# Machine-learning estimates for real and hypothetical materials (not simulated directly)

crystal	space group	system	functional	remark	result
Hg3W2O9	P21/m	-	ML-DFT-HSE06	-	electronic part of the relative permittivity (εel) 3.56
monoclinic CaNdFeCrO₆	Pc, #7	-	ML-r2SCAN+U and HSE06	-	electronic part of the relative permittivity (εel) 5.74
orthorhombic RbSiF₅	Imma, #74	(110) face	ML-DFT-r2SCAN	-	surface formation energy 0.17 J/m^2
a-Ta₀.₇₃Zn₀.₁₇Si₀.₁O₂.₁₉₅	-	-	ML-r2SCAN+rVV10	a learned potential made the glass	ΔEf -2.87 eV atom⁻¹
rhombohedral Au₂(CN₂)₃	R-3c, #167	-	ML-DFT-r2SCAN	-	bulk modulus B0 33.6 GPa
MgGa2GeN4	R-3	-	ML-DFT-HSE06	-	E_f -0.52 eV atom⁻¹
orthorhombic LuAu₂ScS₄	Pmc2₁, #26	migration of the lutetium vacancy, ion charge: 2, path: the easiest	ML-r2SCAN+rVV10 on a learned potential's paths	-	migration energy barrier 1.49 eV
cubic Sc₂O₃ (110) deposited on bixbyite Tm₂O₃ (110)	-	-	ML-r2SCAN+rVV10 with HSE06 band edges	4f levels left out	valence band step from Tm₂O₃ to Sc₂O₃ 0.03 eV
monoclinic Cu₂GeS₃ (010) deposited on bixbyite Dy₂O₃ (110)	-	-	ML-r2SCAN+rVV10 with HSE06 band edges	4f levels left out	valence band step from Dy₂O₃ to Cu₂GeS₃ 2.80 eV
monolayer SnSe₂ in contact with TiSe₂	-	-	ML-r2SCAN+rVV10 with HSE06 band edges	this method failed a lab check	Schottky barrier to the conduction band 0.40 eV
ErAs on Si(110), with segregated Te	-	-	ML-r2SCAN with HSE06 band edges	this method failed a lab check; 4f levels left out	Schottky barrier to the conduction band 0.43 eV
monoclinic Ca₂RhTaO₆	P2₁/c, #14	-	ML-DFT-HSE06	-	estimated bandgap 3.00 eV